Ra$_5$Pa$_3$TaO$_{15}$ in Pc, Ra self-interstitial
functional: ML-r²SCAN with HSE06 band edges
remark: further charges may be stable
transition level below conduction band (+1/0): 0.6 eV

TeO3 in Cmcm
functional: ML-r²SCAN
hole polaron mass: 8 m_e

Al$_{15}$Zn$_3$Ir$_5$Rh$_3$ in P$\bar{4}$2m
functional: ML-r²SCAN
states at Fermi level: 0.28 per eV per atom

Nd$_6$Si$_2$Ge$_7$S$_{26}$ in P$\bar{1}$
functional: ML-r²SCAN+rVV10
isochoric specific heat at 298 K: 0.40 J/(g K)